# A fitted model's guesses (not simulated directly)

Crystal, Symmetry, Case, Functional, Remark, Result
Sr5Si3 on InAlP2(001), -, -, ML-r2SCAN meta-GGA, -, interfacial energy σ -0.90 J/m2
MoZn13, "C2/m, #12", (001)-oriented surface, ML-r2SCAN meta-GGA, -, specific surface energy 1.10 J/m2
RbNbO3, "C2/m, #12", "(100)-oriented surface, from the bulk band edges", ML-HSE06 hybrid DFT, -, ionization potential 4.81 eV
In2HfGa6, "P6/mmm, #191", -, ML-GGA-PBEsol, -, electron-phonon resistivity at 300 K 25.3 micro-ohm cm
titanium(10-11) contact to single-layer h-BN, -, -, ML-r2SCAN+rVV10, -, work of separation without relaxation 1.86 J/m2
V2Cu3P2O20, "P-1, #2", -, ML-r2SCAN meta-GGA, -, valence-band hole effective mass 14.2 mₑ
Ta2O5-HfO2-TiO2 glass (molar ratio 49.3:34.3:16.4), -, -, ML-r2SCAN+rVV10, a learned potential made the glass, Young's modulus of elasticity 103 GPa
Ni2Cu8Au, "C2/m, #12", -, ML-r2SCAN meta-GGA, -, bulk modulus B0 172 GPa